MoNaO5Sb (space group P2_1/c) / ML-r2SCAN / mean phonon frequency: 340 cm-1
InLaMoO6 (space group P4_322) / ML-r2SCAN / mean phonon frequency: 336 cm-1
Bi4Ni7O28Y9 (space group P-3) / ML-r²SCAN+U / mean phonon frequency: 300 cm-1
AsCo6Pb2Rb3Sc2 (space group C2/c) / ML-r²SCAN+rVV10 / mean phonon frequency: 141 cm-1
Co7W (space group P-6m2) / ML-r2SCAN / mean phonon frequency: 197 cm-1
AgAlHg2O4 (space group I-42m) / ML-r2SCAN / mean phonon frequency: 290 cm-1
SSr3Te2 (space group Immm) / ML-r²SCAN+rVV10 / mean phonon frequency: 115 cm-1
Sr5Ti2N6 (space group C2/c) / ML-r2SCAN / mean phonon frequency: 294 cm-1
CrMnO6SbTe (space group C2/c) / ML-r²SCAN+U / mean phonon frequency: 351 cm-1
I2O10Y3 (space group C2/m) / ML-r2SCAN / mean phonon frequency: 343 cm-1
ordered CaHf0.25Zr0.75O3 (space group P-1) / ML-r2SCAN / mean phonon frequency: 326 cm-1
HgMn6Se4SnTe4 (space group P-1) / ML-r²SCAN+rVV10 / mean phonon frequency: 120 cm-1
ordered Rb0.5K0.5Hf2N3 (space group C2/c) / ML-r2SCAN / mean phonon frequency: 324 cm-1
BeCd3Se4 (space group P-43m) / ML-r2SCAN / mean phonon frequency: 164 cm-1
O4Sn3 (space group Cmcm) / ML-r²SCAN+U / mean phonon frequency: 297 cm-1
TlIn5Se7 (space group P21/m) / ML-r²SCAN+rVV10 / mean phonon frequency: 114 cm-1